ML-r²SCAN+rVV10 gives amorphous Si46B42Ni12 oxide (remark: a learned potential made the glass) a formation energy E_f of -2.71 eV atom⁻¹.
ML-r²SCAN+rVV10 gives amorphous Ge17Sb9Se74 (remark: a learned potential made the glass) a formation energy E_f of -0.12 eV atom⁻¹.
ML-r²SCAN+rVV10 predicts that As39Se33Sn16Ge12 glass (remark: a learned potential made the glass) has a formation energy E_f of -0.08 eV atom⁻¹.
ML-r²SCAN+rVV10 gives Te96Ge4 glass (remark: a learned potential made the glass) a formation energy E_f of 0.13 eV atom⁻¹.
ML-r²SCAN+rVV10 gives SnO2-Nb2O5 glass (molar ratio 78.8:21.2) (remark: a learned potential made the glass) a formation energy E_f of -2.14 eV atom⁻¹.
ML-r²SCAN+rVV10 gives amorphous Zr35Si33Na19La13 oxide (remark: a learned potential made the glass) a formation energy E_f of -3.27 eV atom⁻¹.
ML-r2SCAN gives glassy Co58Zr27Mg15 (remark: a learned potential made the glass) a formation energy E_f of -0.01 eV atom⁻¹.
ML-r²SCAN+rVV10 gives Al2O3-P2O5-HfO2 glass (molar ratio 38.6:36.8:24.6) (remark: a learned potential made the glass) a formation energy E_f of -2.96 eV atom⁻¹.
ML-r²SCAN+rVV10 predicts that SiO2-Ta2O5-ZrO2-TiO2 glass (molar ratio 33.9:17:26.9:22.2) (remark: a learned potential made the glass) has a formation energy E_f of -3.18 eV atom⁻¹.
ML-r²SCAN+rVV10 predicts that amorphous Hf70Sc17Zr9Si4 oxide (remark: a learned potential made the glass) has a formation energy E_f of -3.71 eV atom⁻¹.
ML-r²SCAN+rVV10 predicts that TiO2-Nb2O5-P2O5-Bi2O3 glass (molar ratio 54:21.2:14.6:10.2) (remark: a learned potential made the glass) has a formation energy E_f of -2.77 eV atom⁻¹.
ML-r²SCAN+rVV10 predicts that amorphous Zn55Se23Sn12Ga10 oxide (remark: a learned potential made the glass) has a formation energy E_f of -1.63 eV atom⁻¹.